ML-HSE06 gives an ordered ScIn3Te1.5Se4.5(010) slab (P-1, #2) (from the bulk band edges) an ionization potential of 6.0 eV.

ML-r2SCAN+rVV10 with HSE06 band edges predicts that P42/mnm IrO2(101) on Cmc21 BaZnF4(010) (remark: this method failed a lab check) has an n-type Schottky barrier of 2.4 eV.

ML-r2SCAN+rVV10 predicts that As12 Au3 Cu9 P4 Sc8 (P4/mmm, #123) has a heat of formation of -0.7 eV per atom.

ML-HSE06 predicts that ordered RuGe0.5Si0.5 (P4/mmm, #123) has an estimated bandgap energy of 0.0 eV.

ML-RPBE predicts that an Au7 Pb2(10-13) slab (P-3m1, #164) has an E_ad of H using RPBE of 0.3 eV.

ML-r2SCAN+rVV10 with HSE06 band edges predicts that NaTaO3(120) (orthorhombic perovskite structure) covered by Bi(0001) has an n-type Schottky barrier of 0.2 eV.

ML-HSE06 predicts that Sn on Al's site in Al2S3 (I41/amd) (remark: further charges may be stable) has a transition level ε(-/0) measured from the VBM of 2.0 eV.

ML-r2SCANh predicts that Ca3 In2 O12 Si3 (Ia-3d, #230) has an electronic contribution to the dielectric constant of 3.1.

ML-r2SCAN+rVV10 predicts that glassy W0.62Y0.33Si0.05OxNy (N/(N+O) = 0.62) (remark: a learned potential made the glass) has a Young modulus of 115 GPa.

ML-r²SCAN predicts that amorphous SiO2/HfO2 with an oxide layer of 50% Ag and 50% Zr (remark: a learned potential made the glass; this method failed a lab check; the HfO2 is largely crystalline) has a ΔVt of -0.68 V.

ML-r²SCAN predicts that Na5 P3 Si1 (P2_1/c, #14) has an electron effective mass of 1.1 mₑ.

ML-r2SCAN+rVV10 predicts that ordered Mg2.625Zn0.375TlS4 (C222, #21) has an estimated bandgap energy of 0.5 eV.